| Compound | Functional | Remark | Conduction offset (film less substrate) [eV] |
|---|---|---|---|
| trigonal CaI2(0001) covered by orthorhombic BaBr2(001) | ML-r²SCAN+rVV10 with HSE06 band edges | - | 1.51 |
| cubic Rb2TeCl6(100) covered by trigonal La2O2Se(0001) | ML-r²SCAN+rVV10 with HSE06 band edges | - | 1.84 |
| cuprite Cu2O(111) covered by cubic Gd2O3(110) | ML-r²SCAN+rVV10 with HSE06 band edges | 4f levels left out | 1.47 |
| cubic Si(100) covered by cubic Ag3PO4(110) | ML-r²SCAN+rVV10 with HSE06 band edges | - | -0.41 |
| cubic CdTe(100) covered by tetragonal AcOCl(001) | ML-r²SCAN+rVV10 with HSE06 band edges | - | 1.83 |
| Fm-3m LiBr(100) on P21/c Bi2O3(010) | ML-r²SCAN+rVV10 with HSE06 band edges | - | 2.57 |
| trigonal HfSe2(0001) covered by cubic BaSe(100) | ML-r²SCAN+rVV10 with HSE06 band edges | - | 2.22 |
| Pnnm OsSb2(110) on P-4m2 HgCdTe2(001) [zincblende (100)] | ML-r²SCAN+rVV10 with HSE06 band edges | - | 0.18 |
| cubic SrS(100) covered by orthorhombic BaMgF4(010) | ML-r²SCAN+rVV10 with HSE06 band edges | - | 1.13 |
| tetragonal PbTiO3(210) covered by SnSe(010) [Cmcm] | ML-r²SCAN+rVV10 with HSE06 band edges | - | -0.55 |
| I-42d CdGeAs2(110) on P-4m2 CdZnTe2(100) [zincblende (110)] | ML-r²SCAN+rVV10 with HSE06 band edges | - | -0.75 |
| R-3m YOF(0001) on Cmm2 V2MoO8(010) | ML-r²SCAN+rVV10 with HSE06 band edges | - | 4.54 |
| trigonal BaMg2Bi2(0001) covered by rhombohedral La2GeI2(0001) | ML-r²SCAN+rVV10 with HSE06 band edges | - | -1.11 |
| Fm-3m HgF2(110) on I-4 Cu2ZnSnS4(001) | ML-r²SCAN+rVV10 with HSE06 band edges | - | -0.70 |
| R-3c Cr2O3(01-12) on P-3m1 Pr2O3(0001) | ML-r²SCAN+rVV10 with HSE06 band edges | 4f levels left out | -0.18 |
| Pbam PbZrO3(001) on R-3c Ga2O3(01-12) | ML-r²SCAN+rVV10 with HSE06 band edges | - | -0.18 |
| CuCrTe2(110) [I-42d] covered by cubic Cu3NbS4(110) | ML-r²SCAN+rVV10 with HSE06 band edges | - | 0.86 |
| Fm-3m KCl(110) on F-43m InP(110) | ML-r²SCAN+rVV10 with HSE06 band edges | - | 1.96 |
| R-3 CaSnO3(10-14) on P63/mmc Li3P(0001) | ML-r²SCAN+rVV10 with HSE06 band edges | - | 0.17 |
| rhombohedral Al2O3(01-12) covered by cubic SrCl2(110) | ML-r²SCAN+rVV10 with HSE06 band edges | - | -1.45 |
| orthorhombic LaGaO3(100) covered by SiC(110) [F-43m] | ML-r²SCAN+rVV10 with HSE06 band edges | - | -0.66 |
| rhombohedral InF3(10-14) covered by sillenite Bi12GeO20(110) | ML-r²SCAN+rVV10 with HSE06 band edges | - | 0.34 |
| cubic ScF3(110) covered by tetragonal Ca2ZnN2(001) | ML-r²SCAN+rVV10 with HSE06 band edges | - | 0.22 |
| orthorhombic MoO3(100) covered by orthorhombic GeAsSe(001) | ML-r²SCAN+rVV10 with HSE06 band edges | - | 1.60 |
| Fm-3m LiCl(100) on Cmc21 Y3GaO6(110) | ML-r²SCAN+rVV10 with HSE06 band edges | - | 1.72 |
| cubic HfO2(110) covered by half-Heusler VFeSb(110) | ML-r²SCAN+rVV10 with HSE06 band edges | - | -0.80 |
| β-SiB3(100) covered by trirutile MgSb2O6(001) | ML-r²SCAN+rVV10 with HSE06 band edges | - | -1.04 |
| F-43m YPtSb(100) on Fm-3m SnTe(100) | ML-r²SCAN+rVV10 with HSE06 band edges | - | 0.56 |
| cubic CaO(100) covered by orthorhombic SrBi2Ta2O9(100) | ML-r²SCAN+rVV10 with HSE06 band edges | - | -2.21 |
| cubic MgS(100) covered by cubic RbMnF3(110) | ML-r²SCAN+rVV10 with HSE06 band edges | - | 0.24 |
| orthorhombic BaTiO3(010) covered by trigonal PtS2(0001) | ML-r²SCAN+rVV10 with HSE06 band edges | - | -1.19 |
| ε-GaSe(0001) covered by rock-salt LiF(100) | ML-r²SCAN+rVV10 with HSE06 band edges | - | 5.54 |